- YAgGe₂S₆ in C2/c, #15: ML-r²SCAN+SOC r²SCAN energy gap with spin-orbit interaction 1.76 eV